YbMgTi$_{6}$Sn$_{2}$Pd (space group Amm2); ML-DFT-r2SCAN; interband part of Im ε(ω) at a photon energy of 5 eV 8.24
YInCo$_{14}$Pd$_{3}$ (space group Im-3m); ML-DFT-r2SCAN; interband part of Im ε(ω) at a photon energy of 5 eV 5.92
BaPt$_{2}$V$_{9}$ (space group P6/mmm); ML-DFT-r2SCAN; interband part of Im ε(ω) at a photon energy of 5 eV 8.45
Sr$_{2}$Ni$_{3}$GaSi$_{4}$ (space group P-4m2); ML-DFT-r2SCAN; interband part of Im ε(ω) at a photon energy of 5 eV 8.29
SrCuIn$_{5}$ (space group P2$_{1}$/m); ML-DFT-r2SCAN; interband part of Im ε(ω) at a photon energy of 5 eV 3.34
Ag$_{12}$Mn$_{3}$Al (space group P4/mmm); ML-DFT-r2SCAN; interband part of Im ε(ω) at a photon energy of 5 eV 4.44
Sr$_{4}$Ga$_{3}$Cu$_{8}$Sn$_{2}$Ir$_{3}$ (space group P-4m2); ML-r2SCAN+rVV10; interband part of Im ε(ω) at a photon energy of 5 eV 5.38
Pt$_{5}$Te$_{6}$ (space group R-3m); ML-DFT-r2SCAN; interband part of Im ε(ω) at a photon energy of 5 eV 5.81
Ba$_{6}$GaTe$_{3}$Se$_{2}$ (space group C2/m); ML-r2SCAN+rVV10; interband part of Im ε(ω) at a photon energy of 5 eV 6.51
HfCu$_{6}$Ag$_{6}$ (space group Immm); ML-DFT-r2SCAN; interband part of Im ε(ω) at a photon energy of 5 eV 4.81
VNi$_{9}$Sn$_{2}$ (space group R-3m); ML-DFT-r2SCAN; interband part of Im ε(ω) at a photon energy of 5 eV 7.50
UCo$_{4}$Bi$_{4}$ (space group P2/m); ML-DFT-r2SCAN; interband part of Im ε(ω) at a photon energy of 5 eV 8.7
Ca$_{2}$ReGa$_{4}$Ge$_{2}$ (space group I4/mmm); ML-DFT-r2SCAN; interband part of Im ε(ω) at a photon energy of 5 eV 10.0
Mg5Pt2Zn5 (space group Cmmm); ML-DFT-r2SCAN; interband part of Im ε(ω) at a photon energy of 5 eV 3.82
NaDyCo6O8 (space group Pm-3); ML-DFT-r2SCAN; interband part of Im ε(ω) at a photon energy of 5 eV 3.14
Sc$_{9}$TiSi$_{2}$S$_{4}$ (space group I-4m2); ML-DFT-r2SCAN; interband part of Im ε(ω) at a photon energy of 5 eV 6.95